{"compound": "Pb(001) on top of graphite-type C(0001)", "method": "ML-r²SCAN+rVV10", "remark": "this method failed a lab check", "work of separation W_sep [J/m^2]": 0.3}
{"compound": "Sc3B", "space_group": "Pnma", "system": "(210) surface", "method": "ML-DFT (r2SCAN)", "surface formation energy [J/m^2]": 1.5}
{"compound": "BiSc3Cs4As8S28", "space_group": "C2", "method": "ML-HSEsol", "estimated bandgap [eV]": 2.8}
{"compound": "Pd2RhAuSr", "space_group": "P-3", "method": "ML-DFT (r2SCAN)", "shear modulus μ [GPa]": 36}
{"compound": "ordered Nd2Te0.5Se2.5", "space_group": "P2_1/m", "method": "ML-r²SCANh", "optical dielectric constant": 7.4}
{"compound": "amorphous Si37Zn32Sb31 oxide", "method": "ML-r²SCAN+rVV10", "remark": "a learned potential made the glass", "formation energy relative to the pure elements [eV/atom]": -2.1}
{"compound": "C2/m Y2Si2O7(110) on Fm-3m SnTe(100)", "method": "ML-r²SCAN+rVV10", "remark": "this method failed a lab check", "work of separation W_sep [J/m^2]": 0.5}
{"compound": "SnCr2Na2S6", "space_group": "C2/m", "method": "ML-hybrid DFT (HSE06)", "estimated bandgap [eV]": 2.7}